- InCSe2Te2 (C2): ML-r²SCAN+rVV10 and r²SCAN electron Frohlich coupling 0.8